Surrogate-model predictions (not first-principles results).

## Cmcm ZrSi(010)/P-3m1 SnS2(0001) interface
ML-r2SCAN+rVV10 with HSE06 band edges results
remark: this method failed a lab check
Schottky barrier height for electrons: 0.51 eV

## Ca2TiTcO6 [P21/c], neutral Ca vacancy, Ca-rich
ML-DFT-r2SCAN results
energy of formation: 6.72 eV

## Re(0001)–PdS2 monolayer interface
ML-r2SCAN+rVV10 with HSE06 band edges results
remark: this method failed a lab check
Schottky barrier height for electrons: 0.92 eV

## amorphous In52Sn30N12Nb6 oxide
ML-r2SCAN+rVV10 results
remark: a learned potential made the glass
mass density: 6.40 g/cm^3